crystal & space group & functional & elastic constant (C13) [GPa] \\
\hline
rhombohedral CuAu$_{3}$S$_{2}$ & No. 166 & ML-r2SCAN+rVV10 & 46 \\
rhombohedral Ba$_{3}$CaWO$_{6}$ & No. 167 & ML-r2SCAN meta-GGA & 60 \\
monoclinic Sc$_{2}$Mg$_{3}$Ni$_{4}$ & No. 12 & ML-r2SCAN meta-GGA & 55 \\
monoclinic Y$_{3}$PtSi$_{3}$Ge$_{2}$ & No. 12 & ML-r2SCAN meta-GGA & 60 \\
orthorhombic Zn$_{2}$Zr$_{2}$SnO$_{7}$ & No. 63 & ML-r2SCAN meta-GGA & 95 \\
CaMg2Pd2 & P42nm & ML-r2SCAN meta-GGA & 50 \\
monoclinic Sr$_{2}$In$_{2}$ZnMnS$_{8}$ & No. 12 & ML-r2SCAN+U & 36 \\
GdPdGe & Imm2 & ML-r2SCAN meta-GGA & 78 \\
orthorhombic CaPt$_{2}$Al & No. 59 & ML-r2SCAN meta-GGA & 51 \\
Y2CoZn & P21/m & ML-r2SCAN meta-GGA & 48 \\
AgAs2CuK4 & Cm & ML-r2SCAN+rVV10 & 14 \\
tetragonal CoTiAsO$_{6}$ & No. 115 & ML-r2SCAN+U & 158 \\
monoclinic Co$_{2}$Pd$_{2}$Fe$_{3}$ & No. 12 & ML-r2SCAN meta-GGA & 127 \\
rhombohedral CaCeAlGeO$_{6}$ & No. 146 & ML-r2SCAN+U & 115 \\
tetragonal ScRu$_{4}$Si$_{3}$ & No. 123 & ML-r2SCAN meta-GGA & 140 \\
trigonal Ta$_{6}$FeN$_{2}$ & No. 162 & ML-r2SCAN meta-GGA & 181 \\
tetragonal Mg$_{4}$InSn$_{5}$ & No. 123 & ML-r2SCAN meta-GGA & 40 \\
hexagonal La$_{3}$Mg$_{3}$Ra$_{2}$Au & No. 189 & ML-r2SCAN meta-GGA & 17 \\
hexagonal Tm$_{6}$NiSn$_{2}$ & No. 189 & ML-r2SCAN meta-GGA & 54 \\
tetragonal Sc$_{2}$NbPd$_{9}$ & No. 123 & ML-r2SCAN meta-GGA & 133 \\
tetragonal TaCu$_{2}$Au$_{3}$ & No. 123 & ML-r2SCAN meta-GGA & 158 \\
Nb2Mo2C3 & C2/m & ML-r2SCAN meta-GGA & 181 \\
tetragonal Ba$_{3}$Ga$_{2}$Si$_{7}$Ni$_{6}$ & No. 139 & ML-r2SCAN meta-GGA & 46 \\
In2Mo2AsPtO12 & P21/c & ML-r2SCAN+U and PBEsol+U & 97 \\
tetragonal PrThRh$_{10}$ & No. 139 & ML-r2SCAN meta-GGA & 148 \\
colquiriite-type LiSrAlF$_{6}$ & - & ML-r2SCAN meta-GGA & 51 \\
Ti4GeS2As & Pmm2 & ML-r2SCAN meta-GGA & 88 \\
Mg3SnS2F6 & P-3m1 & ML-r2SCAN meta-GGA & 26 \\
orthorhombic Au$_{3}$GaGe$_{2}$ & No. 44 & ML-r2SCAN meta-GGA & 80 \\
C13H18N4O3 & C2/c & ML-r2SCAN+rVV10 & 11 \\
Mn5VSi7 & I-4m2 & ML-r2SCAN meta-GGA & 104 \\
tetragonal Cu$_{5}$Si$_{2}$S & No. 139 & ML-r2SCAN meta-GGA & 97 \\